CaGa2Si2O8 (space group P-1), F-for-O substitution, in the growth limit that most favours this defect by ML-r²SCAN with HSE06 band edges (remark: further charges may be stable) → formation energy (EF = Eg/2) 0.53 eV
Al8As7P (space group F-43m), As self-interstitial, in the growth limit that most favours this defect by ML-r²SCAN with HSE06 band edges (remark: further charges may be stable) → formation energy (EF = Eg/2) 3.52 eV
AgBiS (space group Pnma), S vacancy, in the growth limit that most favours this defect by ML-r²SCAN+rVV10 with HSE06 band edges (remark: further charges may be stable) → formation energy (EF = Eg/2) 1.13 eV
cubic Mg2Si, interstitial B, in the growth limit that most favours this defect by ML-r²SCAN with HSE06 band edges (remark: further charges may be stable) → formation energy (EF = Eg/2) 3.33 eV
In2WO6 (space group P4_2/mnm), W-on-In antisite defect, in the growth limit that most favours this defect by ML-r²SCAN with HSE06 band edges (remark: further charges may be stable) → formation energy (EF = Eg/2) -2.68 eV
CaSiO3 (space group C2/c), interstitial K by an ML model of the study of a defect (r²SCAN, against HSE06's band edges) (remark: further charges may be stable) → defect formation energy E_f (EF at midgap, most favorable chemical potentials) 1.07 eV
CaGeO3 (space group I41/a), Al on Ge's site, in the growth that favours it most by ML-r²SCAN with HSE06 band edges (remark: further charges may be stable) → formation energy (EF = Eg/2) 0.41 eV
Ge(SnO3)2 (space group P2_1/c), Sb-for-Sn substitution, in the growth limit that most favours this defect by ML-r²SCAN with HSE06 band edges (remark: further charges may be stable) → formation energy (EF = Eg/2) -1.46 eV
Lu2Ti4O11 (space group C2/c), Cl-for-O substitution, in the growth limit that most favours this defect by ML-r²SCAN with HSE06 band edges (remark: further charges may be stable) → formation energy (EF = Eg/2) 0.50 eV
Sr3WO6 (space group R-3), Ti-for-W substitution, in the growth limit that most favours this defect by ML-r²SCAN with HSE06 band edges (remark: further charges may be stable) → formation energy (EF = Eg/2) 1.19 eV
Bi2O3 (space group P2_1/c), N-for-O substitution, in the growth limit that most favours this defect by ML-r²SCAN with HSE06 band edges (remark: further charges may be stable) → formation energy (EF = Eg/2) 2.57 eV
SiO2 (space group C2/c), Al-for-Si substitution, in the growth limit that most favours this defect by ML-r²SCAN with HSE06 band edges (remark: further charges may be stable) → formation energy (EF = Eg/2) 0.29 eV